Estimates for ideal, clean interfaces

| Compound | Functional | Remark | Work of separation [J/m²] |
|---|---|---|---|
| tetragonal Pa(101)/rhombohedral GeSb2Te4(0001) | ML-estimated r²SCAN+rVV10 | this method failed a lab check: work of separation | 2.21 |
| hexagonal Mg(0001)/monoclinic Nb2O5(100) | ML-estimated r²SCAN+rVV10 | this method failed a lab check: work of separation | 1.34 |
| Cu3Au(111) on rhombohedral perovskite-structured LaAlO3(11−20) | ML-estimated r²SCAN+rVV10 | this method failed a lab check: a work of adhesion's change between two substrates | 1.06 |
| cubic CoSi2(111)/cubic Mo(100) | ML-estimated r²SCAN+rVV10 | - | 4.79 |
| P63/mmc Mg(10-10) on P63/mmc Sc2O2S(0001) | ML-estimated r²SCAN+rVV10 | this method failed a lab check: work of separation | 0.72 |
| rhombohedral AlF3(0001)/monoclinic Te2O5(100) | ML-estimated r²SCAN+rVV10 | - | 1.46 |
| rhombohedral KNO3(11-20)/rhombohedral RbTbSe2(10-14) | ML-estimated r²SCAN+rVV10 | - | 0.41 |
| monoclinic MoO2(010)/hexagonal Nb2GaC(0001) | ML-estimated r²SCAN+rVV10 | - | 3.9 |
| hexagonal Ti2AlN(0001)/tetragonal Gd2BiO2(001) | ML-estimated r²SCAN+rVV10 | - | 3.3 |
| orthorhombic CaAg(010)/orthorhombic PtSi(100) | ML-estimated r²SCAN+rVV10 | - | 2.47 |
| I4/mmm TiAl3(112) on R-3m B13C2(0001) | ML-estimated r²SCAN+rVV10 | - | 3.79 |
| orthorhombic CdP2(110)/monoclinic HfSe3(10-1) | ML-estimated r²SCAN+rVV10 | - | 0.54 |
| hexagonal Tc(0001)/rhombohedral Sb2Te3(0001) | ML-estimated r²SCAN+rVV10 | this method failed a lab check: work of separation | 1.77 |
| tetragonal TlInSe2(100)/tetragonal Cu2HgGeS4(110) | ML-estimated r²SCAN+rVV10 | - | 0.32 |
| tetragonal Sr2Nb5O9(001)/cubic Co2MnSi(111) | ML-estimated r²SCAN+rVV10 | - | 2.29 |
| trigonal PtSe2(0001)/cubic Sc3InN(110) | ML-estimated r²SCAN+rVV10 | - | 1.77 |